Output of a DFT surrogate (not calculations)

compound  space group  case  functional  remark  result
Cu3ZnYCaI10  I4_1cd  temperature: 300  ML-DFT-r2SCAN  -  mean lattice thermal conductivity with one isotope of each element at 300 K by the Boltzmann equation in r2SCAN 0.29 W/(m K)
Mg5Sc3  Im-3m  -  ML-DFT-r2SCAN  -  shear modulus 27 GPa
ordered Mg0.25Zn0.75Te  Pmn2_1  Zn vacancy defect (VZn), under the most favorable growth conditions for the defect  ML-r2SCAN with HSE06 band edges  further charges may be stable  formation energy with Fermi level in mid gap 0.5 eV
amorphous (HfO2)0.51(SiO2)0.49  -  -  ML-DFT-r2SCAN  a learned potential made the glass  static dielectric constant 9
AlIn2AsP2  Cc  -  ML-r2SCAN+rVV10 and HSE06  -  static dielectric constant 11
Ca2KCs2F7  I4/mmm  -  ML-DFT-r2SCAN  -  predicted band gap 7.1 eV
HgCd3Zn2S6  P-4m2  S on the Hg site (SHg)  ML-DFT-HSE06  further charges may be stable  transition level above valence band (0/-1) 1.6 eV
junction between La0.5Bi0.5ScO3 and SrSn0.5Ti0.5O3 on LaScO3(001)  -  -  an ML model of a dielectric-dependent hybrid + spin-orbit coupling  this method failed a lab check  hole barrier from the first layer into the second 1.0 eV